Surrogate-model predictions for known or invented materials (not calculations)

compound & symmetry & method & valence spin splitting [meV] \\
\hline
C₄H₁₄Cl₂N₂OV & C2/c, monoclinic & ML-r2SCAN + SOC & 0.0 \\
Ba₃Cr₂MoO₁₀Sr & P1̄, triclinic & ML-r2SCAN + SOC & 0.0 \\
C₂₀H₂₀O₄ & P1̄, triclinic & ML-r2SCAN + SOC & 0.0 \\
Cs₂O₈TiV₂ & P2₁2₁2₁, orthorhombic & ML-r2SCAN + SOC & 0.0 \\
AsCd₄P₂Rb & R3̄m, rhombohedral & ML-r2SCAN + SOC & 0.0 \\
Ba5Si8O21 & Imm2 & ML-r2SCAN + SOC & 0.1 \\
Br₈CaCs₃Fr₃ & R3̄m, rhombohedral & ML-r2SCAN + SOC & 0.0 \\
GeI₂In₄O₇Sr₃ & P1̄, triclinic & ML-r2SCAN + SOC & 0.0 \\
C7H8N2OSe2 & P-1 & ML-r2SCAN + SOC & 0.0 \\
B₈ClFH₇NO & Cc, monoclinic & ML-r2SCAN + SOC & 0.0 \\
NaO₅PaTi & C2/c, monoclinic & ML-r2SCAN + SOC & 0.0 \\
Ba₂K₂O₇Si₂ & P3̄1m, trigonal & ML-r2SCAN + SOC & 0.0 \\
KZnGaF6 & P-4m2 & ML-r2SCAN + SOC & 0.0 \\
Ba₂Cl₂O₂Zn & Cmce, orthorhombic & ML-r2SCAN + SOC & 0.0 \\
AgBiAl4S8 & R3m & ML-r2SCAN + SOC & 5.7 \\
BInO₆Te & P1̄, triclinic & ML-r2SCAN + SOC & 0.0 \\
HgC10P2H8Br2 & Cmmm & ML-r2SCAN + SOC & 0.0 \\
Li2RaTiO4 & P3121 & ML-r2SCAN + SOC & 10.4 \\
wurtzite-derived MoN₄Zn₃ & - & ML-r2SCAN + SOC & 0.0 \\
MgOSSr & Pbca, orthorhombic & ML-r2SCAN + SOC & 0.0 \\
C₁₆H₁₆Cl₂GaNP₃ & P1̄, triclinic & ML-r2SCAN + SOC & 0.0 \\
Ba₂IrO₆Zn & R3̄m, rhombohedral & ML-r2SCAN + SOC & 0.0 \\
AlCl₆KTl₂ & R3, rhombohedral & ML-r2SCAN + SOC & 2.5 \\
CsLiO₂Zn & C2/c, monoclinic & ML-r2SCAN + SOC & 0.0 \\